README: all listed values are machine-learned estimates of what the stated method would give and should not be cited as calculations or measurements. Some random noise has been added.

The ML-predicted HSE result for the binding energy E$_{b}$ for neutral pair from neutral constituents (isolated defects minus complex) of Bi on O's site next to Si on O's site in HfO2 (Pca21) is 0.5 eV.
Within the ML-predicted r2SCAN+rVV10 approximation, the relaxed work of separation (cost per unit area of detaching the film, with the impurity on the more favourable face) for the Cd (0001)-on-Mo-terminated cubic perovskite-type SrMoO3 (001) interface carrying N at 11.7 atoms per nm² (remark: this method has passed no lab check, and failed one on pairs that react) takes the value 0.4 J m-2.
For reference, the ML-predicted HSE pair binding energy (positive if bound) for neutral defects for a niobium interstitial adjacent to cadmium-site silver in zinc-blende cadmium telluride is 2.0 eV.
With the ML-predicted HSE functional, the binding energy of the complex for neutral defects (energy cost of separating the pair) for a C$_{\mathrm{Ti}}$-Vac$_{\mathrm{Ti}}$ pair in rutile titanium dioxide works out to 0.3 eV.
Turning to a film of Sn (100) on FeB-type TiSi (001) with F at a dose of 1.1e15 cm^-2 at the interface (remark: not checked against measurements), the ML-predicted r²SCAN relaxed work of separation (impurity left on the energetically preferred surface) amounts to 0.3 J m-2.
The work of separation (relaxed separated slabs minus the joined interface, per unit area, with the impurity on its preferred side) obtained with ML-predicted r2SCAN+rVV10 for the TiN (001)/α-MoB-type MoB (112) interface with 1.0e15 F atoms per square centimetre (remark: this method has passed no lab check, and failed one on pairs that react) is 1.2 J m-2.
For the Mn_N-Pt_Si complex in sinoite (disilicon dinitride oxide), the complex binding energy for neutral pair from neutral constituents (energy cost of separating the pair) at the ML-predicted HSE level of theory is 5.2 eV.
The work of separation after relaxation obtained with ML-predicted r2SCAN+rVV10 for the Na (110)/rhombohedral perovskite-type LaAlO3 (10-10) stack with N at a coverage of 1.27 ML between the layers (remark: this method failed a lab check: a work of adhesion's change between two substrates) is about 0.42 J m-2.
Our ML-predicted HSE estimate of the complex binding energy (energy released on pairing) for neutral defects for V_Si-Pt_Ge in zinc-blende Si0.5Ge0.5 (ordered alloy) is 1.70 eV.
In ML-predicted r²SCAN, the energy of segregation (dopant at the optimal interface site minus dopant in the semiconductor) associated with an extra Zr atom between lattice sites where ZrGe meets Si (111) (remark: an idealized interface) is -0.93 eV.
The ML-predicted HSE value of the binding energy E_b (neutral defects, isolated defects minus complex) for Br on Ge's site next to interstitial Al in zinc-blende SiGe (F-43m, an ordered alloy) is about 3.1 eV.
Property: solute segregation energy (energy with the dopant at its preferred interface site less that with it in the semiconductor); system: an extra Mo atom between lattice sites placed at the YPt2-on-Si (001) interface (remark: an idealized interface); ML-predicted r²SCAN value: -2.2 eV.
For the Cu (fcc)/Si (001) heterointerface hosting Sb occupying one Si site (remark: an idealized interface), we find the ML-predicted r²SCAN interfacial segregation energy to be -0.1 eV.
